## Gd2Al in I4/mcm, (211) surface
ML-r2SCAN+rVV10 results
work function Φ: 3.39 eV

## cubic NaF (100) grown on cubic CaSe (100)
ML-r2SCAN+rVV10 with HSE06 band edges results
valence band offset ΔE_v (positive if lower in the substrate): -4.97 eV

## 1L-SnS2 on a Ca2N electrode
ML-r2SCAN+rVV10 with HSE06 band edges results
remark: this method failed a lab check
E_c − E_F at the interface: 0.14 eV

## SixHf1−xO2 (x = 0.6)/1L-WSe2 stack
ML-r2SCAN with hybrid band edges results
remark: a learned potential made the glass; this method failed a lab check
conduction-band offset ΔE_c (barrier for electrons): 1.85 eV

## As4Bi6CaO20 in P-1, No. 2
ML-r2SCAN results
static dielectric constant ε_0: 33.7

## a-Hf–Lu–Zr–O (26.2 at.% Hf, 4.4 at.% Lu, 3.4 at.% Zr and 65.9 at.% O)
ML-r2SCAN+rVV10 results
remark: a learned potential made the glass
density ρ: 9.07 g/cm³

## Ge5Ir3O19Tm2 in C2/c, No. 15, (20-1) surface plane
ML-r2SCAN results
E_surf: 1.26 J m⁻²

## Fe2VZn in P4/mmm, No. 123
ML-r2SCAN results
average linear thermal expansion coefficient at room temperature: 12.3 ×10⁻⁶ K⁻¹